At the ML-DFT (r2SCAN) level, silicon scandium tantalum aluminum oxide glass (Si0.56Sc0.25Ta0.11Al0.08O1.89) (remark: a learned potential made the glass) shows a formation energy of -3.1 eV atom⁻¹.